ML estimates (not simulated directly)

Calculations on a dilute Ga solute in Mo [Im-3m] with ML-r²SCAN yield a heat of solution from its element of -0.22 eV.